Surrogate-model predictions

Cmcm NiB(010) on Ia-3 In2O3(110) by surrogate r2SCAN+rVV10 (remark: this method failed a lab check: work of separation) -> work of separation 1.36 J/m²
Ba(110) on Ga2O3(0001) (corundum structure) by surrogate r2SCAN+rVV10 (remark: this method failed a lab check: a work of adhesion's change between two substrates) -> work of separation 2.21 J/m²
V₃S(101)/Y₂Si₂O₇(010) by surrogate r2SCAN+rVV10 (remark: this method failed a lab check: work of separation) -> work of separation 1.89 J/m²
P-3m1 ZrTe2(0001) on Pm-3m VIr3(111) by surrogate r2SCAN+rVV10 -> work of separation 1.25 J/m²
Cu₂ZnSnS₄(100)/MgIn₂S₄(100) by surrogate r2SCAN+rVV10 -> work of separation 1.01 J/m²
orthorhombic SrZrO₃(010)/CuCrO₂(11̄02) by surrogate r2SCAN+rVV10 -> work of separation 1.79 J/m²
MoB₂(101̄1)/GdVO₄(100) by surrogate r2SCAN+rVV10 (remark: this method failed a lab check: work of separation) -> work of separation 1.52 J/m²
Ba₃SiO₅(001)/KPrO₂(101̄4) by surrogate r2SCAN+rVV10 -> work of separation 0.87 J/m²
Fd-3m Si(110) on I4mm BaSrTi2O6(110) [perovskite (100)] by surrogate r2SCAN+rVV10 -> work of separation 1.39 J/m²
Mo₃Al₂C(100)/V₃B₄(001) by surrogate r2SCAN+rVV10 -> work of separation 5.85 J/m²
α-W(100)/TbPO₄(110) by surrogate r2SCAN+rVV10 (remark: this method failed a lab check: work of separation) -> work of separation 1.76 J/m²
SrPd₅(112̄1)/TaNi₃(100) by surrogate r2SCAN+rVV10 -> work of separation 3.75 J/m²
TaN-terminated ε-TaN-structured TaN(0001) covered by Ir(111) by surrogate r2SCAN+rVV10 (remark: this method has passed no lab check, and failed one on pairs that react) -> work of separation 3.09 J/m²
YGe₃(010)/ZrRu(110) by surrogate r2SCAN+rVV10 -> work of separation 3.73 J/m²
PaAs(100)/BeO(112̄0) by surrogate r2SCAN+rVV10 (remark: this method failed a lab check: work of separation) -> work of separation 0.58 J/m²
TaS₃(101̄)/BAs(110) by surrogate r2SCAN+rVV10 (remark: this method failed a lab check: work of separation) -> work of separation 0.38 J/m²
TaTe₄(100)/ThNi₂(0001) by surrogate r2SCAN+rVV10 -> work of separation 1.84 J/m²
CuTe(001)/rhombohedral GeTe(112̄0) by surrogate r2SCAN+rVV10 (remark: this method failed a lab check: work of separation) -> work of separation 0.32 J/m²
P42/mnm IrO2(100) on I4/mcm V5Si3(110) by surrogate r2SCAN+rVV10 -> work of separation 5.57 J/m²
Fe(110)/RuGe(100) by surrogate r2SCAN+rVV10 (remark: this method failed a lab check: work of separation) -> work of separation 3.73 J/m²
TiAl₃(001)/ZrSi₂(001) by surrogate r2SCAN+rVV10 -> work of separation 3.15 J/m²
HoRh(110)/Ag(111) by surrogate r2SCAN+rVV10 -> work of separation 2.2 J/m²
PtP₂(110)/Ba₂CaWO₆(112) by surrogate r2SCAN+rVV10 -> work of separation 1.7 J/m²
Ta₂O₅(111) covered by Pt(001) by surrogate r2SCAN+rVV10 (remark: this method failed a lab check: a work of adhesion's change between two substrates) -> work of separation 1.03 J/m²